Approximate values from a learned model for known or invented materials (not simulated directly).

ordered BaMg₄Te₄Se₀.₅S₀.₅ in P2₁3, cubic, V_Te, in the growth that favours it most by ML-r²SCAN+rVV10 with HSE06 band edges (remark: further charges may be stable) → formation energy with Fermi level in mid gap 1.39 eV
KLaMo₂O₈ in Pbcn, orthorhombic, La_K, in the growth that favours it most by ML-r²SCAN with HSE06 band edges (remark: further charges may be stable) → formation energy with Fermi level in mid gap -1.32 eV
Mg5Bi6SeS13 in Cm, C on Se's site, in the growth that favours it most by ML-r²SCAN+rVV10 with HSE06 band edges (remark: further charges may be stable) → formation energy with Fermi level in mid gap 3.53 eV
CuInS₂ in I4̄2d, tetragonal, P_S, in the growth that favours it most by ML-r²SCAN with HSE06 band edges (remark: further charges may be stable) → formation energy with Fermi level in mid gap 0.94 eV
C₇H₁₂AgN₅S₃ in P1̄, triclinic, B_S by an ML model of the study of a defect (r²SCAN, against HSE06's band edges) (remark: further charges may be stable) → defect's formation energy in mid-gap, under the growth that favours it 3.44 eV
As₄Ba₃Mo₂ in C2/c, monoclinic, La_Ba by an ML model of the study of a defect (r²SCAN, against HSE06's band edges) (remark: further charges may be stable) → defect's formation energy in mid-gap, under the growth that favours it 0.27 eV
Sc₂Se₃ in Fddd, orthorhombic, Mn_Sc by an ML model of the study of a defect (r²SCAN, against HSE06's band edges) (remark: further charges may be stable) → defect's formation energy in mid-gap, under the growth that favours it 0.21 eV
Li4WO5 in P-1, Cl on O's site, in the growth that favours it most by ML-r²SCAN with HSE06 band edges (remark: further charges may be stable) → formation energy with Fermi level in mid gap 0.71 eV
AlAs₂K₃ in P1̄, triclinic, C_As, in the growth that favours it most by ML-r²SCAN+rVV10 with HSE06 band edges (remark: further charges may be stable) → formation energy with Fermi level in mid gap 2.65 eV
YF3 in Pnma, interstitial Na by an ML model of the study of a defect (r²SCAN, against HSE06's band edges) (remark: further charges may be stable) → defect's formation energy in mid-gap, under the growth that favours it -0.77 eV
Ca₃P₁₄Si₈ in P2₁/c, monoclinic, Ge_P, in the growth that favours it most by ML-r²SCAN with HSE06 band edges (remark: further charges may be stable) → formation energy with Fermi level in mid gap 0.62 eV
LiNbTe2 in P63/mmc, P on Te's site, in the growth that favours it most by ML-r²SCAN with HSE06 band edges (remark: further charges may be stable) → formation energy with Fermi level in mid gap 0.47 eV